Properties predicted by machine learning for real and hypothetical materials (not first-principles results).

[ML-r2SCAN] Ac2AsH2F (Cmcm): distance to the next valence band = 0.15 eV